# Neural-network predictions (not simulated directly)

At the ML-r2SCAN+U level, MnSrO2 (space group I4_1/a) (at a temperature of 300 K) shows a lattice thermal diffusivity of 1.01 mm²/s. According to ML-r2SCAN+rVV10, Ag2GaBSe4 (space group I-4) (at 300 K) has a lattice thermal diffusivity of 0.365 mm²/s. At the ML-r²SCAN level, HfAcAsO2 (space group P2/m) (at a temperature of 300 K) shows a lattice thermal diffusivity of 2.85 mm²/s. According to ML-r²SCAN, Nd2HfSe5 (space group Pnma) (at 300 K) has a lattice thermal diffusivity of 1.12 mm²/s. According to ML-r²SCAN, NaTmGeO4 (space group Pnma) (at 300 K) has a lattice thermal diffusivity of 2.15 mm²/s. At the ML-r²SCAN level, Sn2BeLa6S14 (space group P3) (at a temperature of 300 K) shows a lattice thermal diffusivity of 0.86 mm²/s. At the ML-r2SCAN+rVV10 level, RbHo2Ag3Te5 (space group Cmcm) (at 300 K) shows a lattice thermal diffusivity of 0.46 mm²/s. At the ML-r²SCAN level, Lu2Hf2B2RuS2O10 (space group Pmma) (at a temperature of 300 K) shows a lattice thermal diffusivity of 2.11 mm²/s. According to ML-r²SCAN, Ta4Ag2O11 (space group Cc) (at a temperature of 300 K) has a lattice thermal diffusivity of 0.54 mm²/s. At the ML-r²SCAN level, Pd2CuHg7O12 (space group C2) (at a temperature of 300 K) shows a lattice thermal diffusivity of 1.10 mm²/s. According to ML-r²SCAN, Sr6GaAlB6O18 (space group R-3) (at a temperature of 300 K) has a lattice thermal diffusivity of 1.38 mm²/s. According to ML-r²SCAN, NbSr2N3 (space group C2/c) (at a temperature of 300 K) has a lattice thermal diffusivity of 1.17 mm²/s. According to ML-r²SCAN, SiTeSe (space group I4_1/acd) (at a temperature of 300 K) has a lattice thermal diffusivity of 0.82 mm²/s. At the ML-r2SCAN+rVV10 level, TiAg4Se4 (space group I-42m) (at a temperature of 300 K) shows a lattice thermal diffusivity of 0.281 mm²/s. According to ML-r²SCAN, SrBaGeO4 (space group P2_12_12_1) (at a temperature of 300 K) has a lattice thermal diffusivity of 0.63 mm²/s. At the ML-r²SCAN level, Pb6TiO6 (space group Pmn2_1) (at a temperature of 300 K) shows a lattice thermal diffusivity of 1.03 mm²/s.